Machine-learning estimates, not calculations

Formula; Functional; Remark; Result
P63mc MoN(11-20) on Cmce Ga(001); estimated r2SCAN+rVV10; -; work of interfacial separation 2.3 J/m²
Pbcn Mo2C(010) on P-3m1 CaMg2N2(10-11); estimated r2SCAN+rVV10; this method failed a lab check: work of separation; work of interfacial separation 2.4 J/m²
Pnma CsPbBr3(010) on Fd-3m ZnGa2O4(100); estimated r2SCAN+rVV10; -; work of interfacial separation 1.1 J/m²
orthorhombic Sb2S3(101) on top of cubic NaCl(100); estimated r2SCAN+rVV10; -; work of interfacial separation 0.2 J/m²
Fm-3m Yb(100) on P63/mmc Dy(0001); estimated r2SCAN+rVV10; -; work of interfacial separation 1.7 J/m²
Pd(111) on SnO2-ended BaSnO3(001) (cubic perovskite structure); estimated r2SCAN+rVV10; this method failed a lab check: a work of adhesion's change between two substrates; work of separation (WoS) 1.9 J/m²
P63/mmc Re(10-10) on Fd-3m Ge(111); estimated r2SCAN+rVV10; this method failed a lab check: work of separation; work of interfacial separation 3.1 J/m²
cubic AcH2(111) on top of rhombohedral La4Ti3O12(0001); estimated r2SCAN+rVV10; this method failed a lab check: work of separation; work of interfacial separation 0.8 J/m²
Pm-3m BaSnO3(110) on Pnma CaSnO3(001); estimated r2SCAN+rVV10; -; work of interfacial separation 3.2 J/m²
orthorhombic Fe3Al2Si4(010) on top of hexagonal BaAg5(11-21); estimated r2SCAN+rVV10; -; work of interfacial separation 2 J/m²
tetragonal NbAs(101) on top of rhombohedral KNdS2(0001); estimated r2SCAN+rVV10; this method failed a lab check: work of separation; work of interfacial separation 0.5 J/m²
δ-Ni2Si(101) on top of bcc Mo(111); estimated r2SCAN+rVV10; -; work of interfacial separation 4.5 J/m²
orthorhombic YSi(111) on top of orthorhombic Ta5B6(010); estimated r2SCAN+rVV10; -; work of interfacial separation 3.4 J/m²
orthorhombic BaPd(111) on top of hexagonal MoTe2(0001); estimated r2SCAN+rVV10; this method failed a lab check: work of separation; work of interfacial separation 0.8 J/m²
hexagonal MoC(10-10) on top of zircon-type HfSiO4(110); estimated r2SCAN+rVV10; this method failed a lab check: work of separation; work of interfacial separation 0.9 J/m²
SnSe(100) [Pnma] on top of orthorhombic BaCl2(001); estimated r2SCAN+rVV10; -; work of interfacial separation 0.3 J/m²